1. Y24ScGe7C4 in Fm-3m: ML-r²SCAN total magnetic moment per atom 0.045 μB per atom